Within ML-r2SCAN+rVV10 shifted to the HSE06 gap, LiLu2Ag3Te5 (Cmcm) is found to have a birefringence in the long-wavelength limit of 0.106. NaPuH2Br8 (P-1, No. 2) was studied in ML-r2SCAN+rVV10 shifted to the HSE06 gap, where its real part of the complex refractive index at 589 nm equals 2.09. Within ML-r2SCAN+rVV10, Cs8Sb2Te (Immm, No. 71) is found to have an estimated lowest direct bandgap of 1.05 eV. BaSc2Np2N6 (P-1, No. 2) was studied in ML-r2SCAN with spin–orbit coupling, where its linear spin-splitting coefficient of the conduction band equals 0.0000 eV Å. Sc4Bi3Se (Immm, No. 71) was studied in ML-r2SCAN+rVV10, where its E_coh equals 4.48 eV per atom. Mg4CrIn2O9 (P6_3/mmc, No. 194) was studied in ML-r2SCAN meta-GGA, where its bandgap pressure coefficient αP equals 2 meV/GPa. LiTl2USe4 (P2/m, No. 10) was studied in ML-HSE06 hybrid DFT, where its estimated lowest direct bandgap equals 1.31 eV. The (20-1) surface of Mn2NbSe6 (C2/m) was studied in ML-r2SCAN+rVV10, where its direction-averaged surface stress (tensile positive) equals 0.18 N/m. Pt4Al3Ge2 (P4/mmm) was studied in ML-r2SCAN meta-GGA, where its mean sound velocity vm equals 2.10 km/s. Within ML-HSE06 with spin–orbit coupling, Si0.96875Ge0.03125/Zn0.1875Mg0.8125S on Ge(001) is found to have an estimated band gap Eg of Zn0.1875Mg0.8125S of 3.82 eV. LaY5In3 (R-3m, No. 166) was studied in ML-r2SCAN meta-GGA, where its density of states at the Fermi level equals 0.78 per eV per atom. Within ML-r2SCAN with HSE06 band edges, Sc on Sn's site in ZrSnO4 (P2/c) (remark: further charges may be stable) is found to have a (+/0) thermodynamic transition level below the conduction band edge of 4.33 eV. Within ML-HSE06 hybrid DFT, a (01-11) slab of Be3HfSn2O9 (P-3m1, No. 164) (from the bulk band edges) is found to have an electron affinity (EA) of 3.34 eV. CaYGaPb (F-43m) was studied in ML-r2SCAN meta-GGA, where its Fermi-level density of states equals 0.452 per eV per atom. Within ML-r2SCAN meta-GGA, ZnNi2Pd (P-4m2) is found to have a shear-wave speed cs of 2.56 km/s. Within ML-r2SCAN meta-GGA, Sr5Mn4Cd (P4/mmm, No. 123) is found to have a vF,rms of 2.81 ×10⁵ m/s.